{"formula": "AuO6Se6Si3Y3", "sg": "P21", "xc": "ML-r2SCAN", "mean acoustic wave velocity [km s⁻¹]": 2.5}
{"formula": "AsHfNaO5", "sg": "C2/c", "xc": "ML-r2SCAN", "mean acoustic wave velocity [km s⁻¹]": 3.1}